Rough figures, taken from calculations and perturbed at random.

The E_mig within the (0 0 1) plane obtained with approximate r2SCAN for vanadium migration by the interstitial mechanism in AlN (P63mc, wurtzite, charge +2, unpaired electrons: 3) (remark: r2SCAN's barrier changed by +0.47 eV from the smaller supercell to the larger, so it may not be converged in the cell's size) is about 2.7 eV.
This section concerns tetragonal SnO(001) on a triclinic HfZrO4(001) [baddeleyite (001)] substrate, whose valence band lineup (SnO measured from HfZrO4) in approximate r2SCAN+rVV10 with HSE06 band edges is about 3.07 eV.
What does approximate r2SCAN give for the interface segregation energy with respect to a bulk-like site in In0.5Al0.5As of Bi incorporated on the As sublattice at the In0.5Al0.5As-on-In0.5Ga0.5As(001) interface (0.72×10¹⁴ per cm²)? about -0.24 eV.
Property: maximum saddle-point energy of jumps in which the solute moves; system: migration of the La(Sn)–Vac(Sn) pair in rutile SnO2 (charge state -5) (remark: The guest and the vacancy have formal charges of one sign, so they may repel, and be kept together only by the definition); approximate r2SCAN value: 1.20 eV.
In this work, the migration barrier along [1 0 1] for vanadium migration by the interstitial mechanism in ZrO2 (P21/c, monoclinic, charge +2, unpaired electrons: 3) at the approximate HSE06 level is about 2.54 eV.
In approximate HSE06, the segregation energy from bulk Si associated with the Si0.75Ge0.25/Si(110) heterojunction with Br incorporated interstitially at the interface (1.19×10¹⁴ per cm²) (remark: another sort of site lies lower; the alloy is an ordered stand-in) is -0.07 eV.
